amorphous Hf15Te49Se36; ML-r2SCAN+rVV10 (remark: a learned potential made the glass); mass per unit volume: 5.9 g/cm³
amorphous Al62B23In15 oxide; ML-r2SCAN+rVV10 (remark: a learned potential made the glass); mass per unit volume: 3.6 g/cm³
amorphous Si51Te49; ML-r2SCAN+rVV10 (remark: a learned potential made the glass); mass per unit volume: 4.0 g/cm³
a-Si0.83Ti0.17O1.66N0.226; ML-r2SCAN+rVV10 (remark: a learned potential made the glass); mass per unit volume: 2.5 g/cm³
amorphous Al55Sb39Ba6 oxide; ML-r2SCAN+rVV10 (remark: a learned potential made the glass); mass per unit volume: 4.7 g/cm³
amorphous Si85Ca15 oxynitride with 63% N; ML-r2SCAN+rVV10 (remark: a learned potential made the glass); mass per unit volume: 2.9 g/cm³
amorphous Ti37Ge35Ta21Si7; ML-r2SCAN (remark: a learned potential made the glass); mass per unit volume: 8.2 g/cm³
amorphous Al30La27Zr22Si21 oxide; ML-r2SCAN+rVV10 (remark: a learned potential made the glass); mass per unit volume: 4.5 g/cm³
a-Ge23As18Te30S29 (at.%); ML-r2SCAN+rVV10 (remark: a learned potential made the glass); mass per unit volume: 4.3 g/cm³
a-(In2O3)0.275(ZnO)0.38(Ga2O3)0.134(SnO2)0.211; ML-r2SCAN+rVV10 (remark: a learned potential made the glass); mass per unit volume: 6.3 g/cm³
a-Si0.75Zr0.25O1.106N0.596; ML-r2SCAN+rVV10 (remark: a learned potential made the glass); mass per unit volume: 3.3 g/cm³
a-(Al2O3)0.602(TiO2)0.305(In2O3)0.093; ML-r2SCAN+rVV10 (remark: a learned potential made the glass); mass per unit volume: 3.8 g/cm³
a-Y0.88Si0.12O1.295N0.177; ML-r2SCAN+rVV10 (remark: a learned potential made the glass); mass per unit volume: 4.9 g/cm³
a-Ge31As13Sb45P11 (at.%); ML-r2SCAN+rVV10 (remark: a learned potential made the glass); mass per unit volume: 5.5 g/cm³
a-Hf4Si7Te89 (at.%); ML-r2SCAN+rVV10 (remark: a learned potential made the glass); mass per unit volume: 5.5 g/cm³
amorphous Al89Zr7Ba4 oxynitride with 13% N; ML-r2SCAN+rVV10 (remark: a learned potential made the glass); mass per unit volume: 3.5 g/cm³
a-Al14Te86 (at.%); ML-r2SCAN+rVV10 (remark: a learned potential made the glass); mass per unit volume: 5.4 g/cm³
a-(ZrO2)0.788(Ga2O3)0.188(Bi2O3)0.024; ML-r2SCAN+rVV10 (remark: a learned potential made the glass); mass per unit volume: 5.6 g/cm³
a-Ge47Se53 (at.%); ML-r2SCAN (remark: a learned potential made the glass); mass per unit volume: 4.7 g/cm³
amorphous Te64Ti36 oxide; ML-r2SCAN+rVV10 (remark: a learned potential made the glass); mass per unit volume: 5.0 g/cm³
a-(Ta2O5)0.45(Y2O3)0.4(Al2O3)0.15; ML-r2SCAN+rVV10 (remark: a learned potential made the glass); mass per unit volume: 6.6 g/cm³
a-(SiO2)0.78(P2O5)0.146(B2O3)0.073; ML-r2SCAN+rVV10 (remark: a learned potential made the glass); mass per unit volume: 2.3 g/cm³
a-(Nb2O5)0.458(La2O3)0.411(HfO2)0.131; ML-r2SCAN+rVV10 (remark: a learned potential made the glass); mass per unit volume: 5.7 g/cm³
76SnO2-19.8ZnO-4.2Ga2O3 glass (mol%); ML-r2SCAN+rVV10 (remark: a learned potential made the glass); mass per unit volume: 6.4 g/cm³